CaHf₂MgW₂O₁₂ in P-31c by ML-HSE06 with spin-orbit coupling where it matters, over all directions -> effective mass of electrons 2.73 mₑ